# Neural-network predictions for materials that may not exist (not simulated directly)

| Crystal | Symmetry | Method | Adsorption energy of H by r2SCAN [eV] |
|---|---|---|---|
| Ni₇Co₂₂In₂Y₆La₁₄ (101̄1) | R3̄m | ML-r2SCAN meta-GGA | -0.84 |